Estimates from a network trained on simulations for real and hypothetical materials

crystal	space group	functional	result
Cl6PoRb2	Fm-3m	ML-r2SCAN and r2SCAN+rVV10	electronic zero-frequency reflectivity R(0) 0.080
C2FSc3	Immm	ML-HSE06 hybrid DFT	predicted minimum direct band gap 0.80 eV